1. glassy Al₀.₈₉La₀.₁₁O₀.₆₅₉N₀.₅₆₁: ML-r2SCAN with HSE06's shift (remark: a learned potential made the glass; this method failed a lab check) estimated Tauc-plot optical bandgap 4.5 eV
2. amorphous Ta42Zr34La24 oxide: ML-r2SCAN with HSE06's shift (remark: a learned potential made the glass; this method failed a lab check) estimated Tauc-plot optical bandgap 5.0 eV
3. glassy (SrO)₀.₄₉₁(La₂O₃)₀.₁₉₈(ZrO₂)₀.₃₁₁: ML-r2SCAN with HSE06's shift (remark: a learned potential made the glass; this method failed a lab check) estimated Tauc-plot optical bandgap 4.9 eV
4. glassy Y₀.₉₅Sr₀.₀₅O₀.₆₁₉N₀.₅₇₁: ML-r2SCAN with HSE06's shift (remark: a learned potential made the glass; this method failed a lab check) estimated Tauc-plot optical bandgap 2.9 eV
5. glassy (ZrO₂)₀.₆₉₃(Ta₂O₅)₀.₃₀₇: ML-r2SCAN with HSE06's shift (remark: a learned potential made the glass; this method failed a lab check) estimated Tauc-plot optical bandgap 4.8 eV
6. melt-quenched amorphous Bi₆₄As₃₆ (at.%): ML-r2SCAN with HSE06's shift (remark: a learned potential made the glass; this method failed a lab check) estimated Tauc-plot optical bandgap 0.7 eV
7. amorphous Zr73Mg16Si11 oxide: ML-r2SCAN with HSE06's shift (remark: a learned potential made the glass; this method failed a lab check) estimated Tauc-plot optical bandgap 5.3 eV
8. amorphous Ga62Si15Te23: ML-r2SCAN with HSE06's shift (remark: a learned potential made the glass; this method failed a lab check) estimated Tauc-plot optical bandgap 0.8 eV